| Crystal | Space group | System | Theory | Remark | Result |
|---|---|---|---|---|---|
| Al8Zn3B32Mo21 | Pmm2 | - | ML-r2SCAN meta-GGA | - | formation energy -0.46 eV per atom |
| Li3SrCuS3 | R3m | arsenic substitutional on sulfur (As_S), at the defect's most favorable μ limit | ML-r2SCAN with HSE06 band edges | further charges may be stable | formation energy with Fermi level in mid gap 0.91 eV |
| MnGeTiO6 | P42nm | - | ML-r2SCAN+U and HSE06 | - | electronic permittivity 5.91 |
| BaBr2·H2O | Pnma | - | ML-r2SCAN meta-GGA | - | hole mass 2.00 m_e |
| ScIn2CrO6 | R3 | - | ML-r2SCAN+rVV10 | - | bulk modulus 193 GPa |
| V3In3Fe2SbO15 | P-1 | - | ML-r2SCAN+U | - | formation energy -2.02 eV per atom |
| Ti5S | Cmcm | - | ML-HSE06 hybrid DFT | - | estimated band gap 0.00 eV |
| C14H20N6NiW4 | P-1 | - | ML-r2SCAN+rVV10 | - | mean electron effective mass 6.4 electron masses |
| WMoO6 | Amm2 | vanadium substitutional on molybdenum | an ML model of the study of a defect (r2SCAN, against HSE06's band edges) | further charges may be stable | defect's formation energy in mid-gap, under the growth that favours it 1.66 eV |
| LiN | P21/c | (10-1) slab | ML-r2SCAN meta-GGA | - | surface energy 0.56 J/m² |
| Lu0.87La0.13O1.5 glass | - | - | ML-r2SCAN+rVV10 | a learned potential made the glass | formation energy -3.69 eV/atom |
| DyH2 (111) on Zn2V2O7 (021) | - | - | ML-r2SCAN+rVV10 | this method failed a lab check | work of separation 2.27 J/m² |
| Mg6Cu2In | Immm | - | ML-r2SCAN meta-GGA | - | plasma frequency 4.85 eV |
| TiTa2N | P4/nmm | (001) slab | an ML model of the study of adsorption in HSE06+D4 (starting from r2SCAN's structures) | - | adsorption energy of H by HSE06+D4 0.08 eV |
| MnCrNbO6 | P312 | (0001) slab | ML-r2SCAN+U | - | ionization potential 7.31 eV |
| AgV2S5 | Cmcm | - | ML-r2SCAN+U | - | formation energy -0.68 eV per atom |
| Rb2U2S5 | Cmce | - | ML-HSE06 hybrid DFT | - | electronic permittivity 6.01 |
| N22W78 glass | - | - | ML-r2SCAN meta-GGA | a learned potential made the glass | density 16.62 g/cm³ |
| Cu (111) bonded to Ga2O3 (01−12) (corundum type) | - | - | ML-r2SCAN+rVV10 with HSE06 band edges | - | electron barrier 1.43 eV |
| AlInAs2 (100) [zincblende (110)] on PoO2 (110) | - | - | ML-r2SCAN+rVV10 | this method failed a lab check | work of separation 1.95 J/m² |
| ZnSnSb3As | I-42d | temperature: 300 | ML-r2SCAN meta-GGA | - | mean lattice thermal conductivity with one isotope of each element at 300 K by the Boltzmann equation in r2SCAN 7.6 W/(m K) |
| ordered inverse spinel zinc orthostannate | P4122 | vanadium substitutional on zinc | ML-DD-RSH-CAM | further charges may be stable | transition level above valence band (+1/0) 4.10 eV |
| NiHfGe2O7 | P1 | - | ML-HSE06 hybrid DFT | - | estimated band gap 4.79 eV |
| zirconium | P6/mmm | Cu in dilute solid solution | ML-r2SCAN meta-GGA | - | heat of solution from its element 0.56 eV |